* C₆H₁₄CuN₄O₁₂ (space group P1̄): ML-r²SCAN, quasi-harmonic to first order mean linear thermal expansion coefficient at 300 K from r2SCAN 18.0 ppm/°C
* melt-quenched amorphous Ta₁₅As₂₈S₅₇ (at.%): ML-r²SCAN+rVV10 (remark: a learned potential made the glass) ΔEf -0.37 eV per atom
* Al₀.₀₆₂₅Ga₀.₉₃₇₅As/Al₀.₉₃₇₅Ga₀.₀₆₂₅As interface, pseudomorphic on InP(110): ML-HSE06+SOC (remark: this method failed a lab check) valence-band offset (first layer minus the second layer) 0.48 eV
* antimony tritelluride (space group Pnma): ML-r²SCAN+rVV10 average lattice thermal conductivity κL at 300 K without isotope scattering (Boltzmann transport equation, r2SCAN) 0.82 W/(m K)
* B16H11N5Mg2 (space group P-1): ML-r²SCAN+rVV10 CBM effective mass 3.2 mₑ
* Sn₆Au₅Ag (space group C2/m): ML-DFT-r2SCAN ħω_p 6.87 eV
* SmNiSi (space group I41md), (100) surface: ML-DFT-r2SCAN sulfur adsorption energy calculated with the r²SCAN functional -3.06 eV
* NbDySr₂O₆ (space group P2₁/c), Ti replacing Nb: ML-r²SCAN with HSE06 band edges (remark: further charges may be stable; 4f levels left out) trap level Et − Ev (0/-1) 1.19 eV